Machine-learning estimates, not calculations

According to surrogate r²SCAN, Ba migration by the interstitial mechanism in Y2O3 (Ia-3) (bixbyite, charge +2) has a migration barrier of 1.81 eV. At the ML-predicted r²SCAN level, diffusion of interstitial As in β-gallium oxide (charge state +1) shows a migration barrier of 0.42 eV. According to estimated r²SCAN, diffusion of interstitial Co in corundum alumina (charge state +2) has a migration barrier of 3.22 eV. At the ML-estimated HSE level, C migration by the interstitial mechanism in SnO (P4/nmm) (tetragonal, charge 0) shows a migration barrier of 1.4 eV. At the ML-r²SCAN level, Na migration by the interstitial mechanism in GaP (F-43m) (zinc-blende, charge +1) shows a migration barrier of 1 eV. According to surrogate r²SCAN, diffusion of interstitial As in cuprite cuprous oxide (charge state +5) has a migration barrier of 1.28 eV. According to ML-estimated r²SCAN, diffusion of interstitial P in wurtzite zinc oxide (charge state +1) has a migration barrier of 1.35 eV. According to ML-HSE, diffusion of interstitial Sb in zircon-type hafnium silicate (charge state +5) has a migration barrier of 1.95 eV. At the ML-predicted HSE level, Se migration by the interstitial mechanism in InGaAs2 (P-4m2) (ordered zinc-blende, charge 0) shows a migration barrier of 0.68 eV. At the ML-predicted HSE level, diffusion of interstitial Pt in zinc blende cadmium telluride (charge state 0) shows a migration barrier of 0.61 eV. According to surrogate HSE, diffusion of interstitial Co in 3C-silicon carbide (charge state +1) has a migration barrier of 2.82 eV. According to ML-r²SCAN, diffusion of interstitial W in diamond-cubic silicon (charge state 0) has a migration barrier of 1.9 eV.